Surrogate-model predictions

* Hf0.5Zr0.5O2 in hafnia's polar orthorhombic form, with Hf and Zr in alternate (001) planes, Be_Zr-Re_Hf pair: ML-estimated HSE06 (remark: shallow levels aren't counted) transition level above valence band (+1/0) 2.82 eV
* 4H-SiC, Hf_C-Mn_i pair: ML-predicted HSE06 (remark: shallow levels aren't counted) transition level for +2/+1 relative to the VBM 1.34 eV
* diamond (C), single Li interstitial with substitutional Te on the C site as its nearest neighbour: surrogate HSE06 (remark: shallow levels aren't counted) energy of the 0/-1 transition above the valence band top 4.82 eV
* hexagonal GaN, 1NN complex of Hf occupying one Ga site with the Mn_Ga substitutional defect: ML-estimated HSE06 (remark: shallow levels aren't counted) transition level above valence band (+1/0) 1.2 eV
* c-silicon, interstitial vanadium atom neighboring S on a lattice site: estimated HSE (remark: shallow levels aren't counted) E(2+/+) - E_VBM 0.04 eV
* 2H-WSe2 [P63/mmc], C in place of one Se atom paired with Sr on the W site: ML-HSE06 (remark: shallow levels aren't counted) thermodynamic charge transition level (-1/-2) from the valence band 0.96 eV
* β-Ga2O3, Cl at an O site paired with a Sr atom occupying a Ga site: ML-estimated HSE06 (remark: shallow levels aren't counted) location of ε(+1/0) above the valence band edge 0.6 eV
* rock-salt MgO, Ga_O substitution next to Hf in place of one Mg atom: ML-predicted HSE06 (remark: shallow levels aren't counted) transition level for +1/0 relative to the VBM 5.76 eV
* alpha-Al2O3 [R-3c], As_Al-Nb_Al pair: ML-estimated HSE06 (remark: shallow levels aren't counted) ε(+2/+1) referenced to the valence band edge 3.76 eV
* bixbyite Y2O3, Cu_Y-Ge_Y pair: estimated HSE06 (remark: shallow levels aren't counted) thermodynamic charge transition level (-1/-3) from the valence band 4.12 eV
* rhombohedral LaAlO3 [R-3c], Ba_Al-La_i pair: ML-HSE06 (remark: shallow levels aren't counted) E(+3/+2) − E_VBM 0.77 eV
* zinc-blende SiGe [F-43m], S_Ge-Fe_i pair, an ordered alloy: ML-estimated HSE06 (remark: shallow levels aren't counted) transition level above valence band (+2/+1) 0.33 eV
* m-ZrO2, nearest-neighbour pair of Ba at a site normally held by Zr and an extra Cl atom between lattice sites: surrogate HSE06 (remark: shallow levels aren't counted) transition level above valence band (+2/+1) 0.45 eV
* polar orthorhombic HfO2, first-neighbour pair formed by the Sc-on-Hf substitution and one N atom in an interstitial position: estimated HSE06 (remark: shallow levels aren't counted) (+3/+2) level measured from the valence band maximum 0.77 eV
* bulk hexagonal BN, first-neighbour pair formed by Zn occupying one B site and a single Y atom replacing B: ML-predicted HSE06 (remark: shallow levels aren't counted) ε(+1/0) − E_V 0.9 eV
* beta-Si3N4 [P63/m], complex of calcium at a silicon site and a titanium atom occupying a silicon site: ML-HSE06 (remark: shallow levels aren't counted) (-1/-2) level measured from the valence band maximum 1.82 eV
* cubic InP [F-43m], Ga_P substitutional defect adjacent to interstitial Be: ML-predicted HSE06 (remark: shallow levels aren't counted) transition level for +1/0 relative to the VBM 0.42 eV
* bixbyite In2O3, Be on the In sublattice as a nearest neighbour of the I-on-O substitution: estimated HSE06 (remark: shallow levels aren't counted) +2/0 level relative to the VBM 1.25 eV
* zircon (ZrSiO4), Nb on Zr's site next to Ti on Si's site: ML-HSE06 (remark: shallow levels aren't counted) -1/-2 level relative to the VBM 5.9 eV
* diamond-cubic Ge, Bi at a Ge site paired with a Na_i interstitial: surrogate HSE06 (remark: shallow levels aren't counted) transition level above valence band (+2/0) 0.58 eV
* zinc-blende AlAs, C substituting for Al and the In-on-Al substitution on neighbouring sites: ML-HSE06 (remark: shallow levels aren't counted) location of ε(0/-1) above the valence band edge 1.62 eV
* rutile GeO2 [P42/mnm], substitutional Y on the Ge site in the first coordination shell of substitutional Lu on the Ge site: surrogate HSE06 (remark: shallow levels aren't counted) (+2/+1) level measured from the valence band maximum 0 eV
* 2H-AlN, In_Al-Si_N complex: ML-estimated HSE06 (remark: shallow levels aren't counted) ε(+3/+2) − E_V 1.11 eV
* Si2N2O [Cmc21], tantalum in place of one silicon atom next to an extra, interstitial carbon atom: ML-predicted HSE06 (remark: shallow levels aren't counted) -2/-3 charge-state transition energy above the VBM 6.22 eV
* bulk 2H-MoS2, B substituting for Mo with one Ag atom in place of a host Mo atom as its nearest neighbour: surrogate HSE06 (remark: shallow levels aren't counted) ε(-2/-3) referenced to the valence band edge 1.03 eV
* alpha-quartz SiO2 [P3221], complex of N substituting for O and Zn in place of one Si atom: surrogate HSE06 (remark: shallow levels aren't counted) 0/-1 charge-state transition energy above the VBM 2.65 eV
* rutile TiO2, Mn_i interstitial beside a C interstitial: ML-predicted HSE06 (remark: shallow levels aren't counted) position of the +3/+2 level above the VBM 2.28 eV